Surrogate-model predictions for known or invented materials.

ML-r²SCAN predicts that GeTa3N6O24 in R3 has a universal elastic anisotropy index of 1.9. ML-r2SCAN+rVV10 gives CaMnHf2Se6 in C2/m a universal elastic anisotropy index of 1.1. ML-r²SCAN predicts that Rh2Ca2Ge2C in C2/m has a universal elastic anisotropy index of 0.9. ML-r2SCAN+U predicts that ReFeMg2O6 in R3 has a universal elastic anisotropy index of 0.19. ML-r²SCAN predicts that BaMnRhC2 in I-4m2 has a universal elastic anisotropy index of 2.2. ML-r2SCAN+rVV10 predicts that Mg7MnTe12 in P6322 has a universal elastic anisotropy index of 0.13. ML-r²SCAN gives Sn2Ag2Mg2Sr in R-3m a universal elastic anisotropy index of 1.3. ML-r²SCAN predicts that Ga4Rh3CoLa2 in P-4m2 has a universal elastic anisotropy index of 0.3. ML-r2SCAN+rVV10 gives Sc5SiS4 in I4/m a universal elastic anisotropy index of 0.7. ML-r2SCAN+rVV10 gives TaSe3 in P2_1/m a universal elastic anisotropy index of 3. ML-r²SCAN gives Ti8Ta in I4/mmm a universal elastic anisotropy index of 2.4. ML-r²SCAN predicts that orthorhombic TiEu2O5 has a universal elastic anisotropy index of 0.20. ML-r²SCAN predicts that OsNiS4 in P2_1/c has a universal elastic anisotropy index of 0.26. ML-r²SCAN predicts that Ag14ZnAl in Amm2 has a universal elastic anisotropy index of 1.0. ML-r2SCAN+U predicts that Ni4CuO8 in R-3m has a universal elastic anisotropy index of 1.3. ML-r²SCAN predicts that ZrRh2B in Cmcm has a universal elastic anisotropy index of 0.5.